MgZnAl4O8 (Pmma), (101) surface
functional: ML-r²SCAN
surface energy: 1.72 J/m²

LaH2 on Si(110)
functional: ML-r²SCAN with HSE06 band edges
remark: this method failed a lab check
electron barrier: 0.33 eV